# Surrogate-model predictions

compound, symmetry, system, theory, remark, result
LaGdIr30O16Se32, Pm, -, ML-r²SCAN+rVV10, -, G-modulus 47.3 GPa
strontium manganese tin oxide (Sr2MnSnO6), P4/mmm, -, ML-HSE06, -, predicted bandgap 1.33 eV
SrTiO3/Sr0.5Pb0.5TiO3 on PbHf0.5Ti0.5O3(001), -, -, an ML model of a dielectric-dependent hybrid + SOC, this method failed a lab check, hole barrier from SrTiO3 into Sr0.5Pb0.5TiO3 -0.58 eV
GaMoRe2, Fm-3m, (110) surface, ML-r²SCAN+rVV10, -, vacuum work function 4.87 eV
amorphous Sb35Ca13Se27S25, -, -, ML-r²SCAN, a learned potential made the glass, static relative permittivity 24.8
β-AlIn0.25Ga0.75O3/β-Al0.25In0.5Ga1.25O3 on β-Al0.75In0.25GaO3(−201), -, -, an ML model of a dielectric-dependent hybrid + SOC, this method failed a lab check, electron barrier from β-AlIn0.25Ga0.75O3 into β-Al0.25In0.5Ga1.25O3 -0.64 eV
R-3m GST124 (0001) deposited on F-43m silicon carbide (110), -, -, ML-r²SCAN+rVV10, this method failed a lab check, work of separation (WoS) 0.82 J m-2
LaYGa2O6, P31m, -, ML-r²SCAN, -, predicted bandgap 3.98 eV
LaMgCuGe2, I-4m2, -, ML-r²SCAN, -, G-modulus 43.6 GPa
non-crystalline B82N18 (ρ = 2.393 g/cm³), -, -, ML-r²SCAN+rVV10, a learned potential made the glass, Young modulus 320 GPa
"non-crystalline SiAlZrOxNy (Si:Al:Zr = 66:18:16, O:N = 5:95)", -, -, ML-r²SCAN with HSE06's shift, a learned potential made the glass; this method failed a lab check, predicted Tauc-plot optical bandgap 3.50 eV
Cr(110) on MgF2(110) (rutile structure), -, -, ML-r²SCAN+rVV10 with HSE06 band edges, -, electron barrier height 2.76 eV
amorphous Ga50Se50, -, -, an ML model of a learned potential, -, dens. 4.43 g/cm3
P4/mbm Mo3B2 (201) deposited on Fm-3m gold (111), -, -, ML-r²SCAN+rVV10, this method failed a lab check, work of separation (WoS) 3.04 J m-2
GeP, C2/m, "As_{P} center, in the growth limit that most favours this defect", ML-r²SCAN+rVV10 with HSE06 band edges, further charges may be stable, defect formation energy at mid-gap -0.03 eV
vanadium iron gallium silicide (V5Fe10Ga4Si), I4/m, -, ML-r²SCAN, -, G-modulus 105 GPa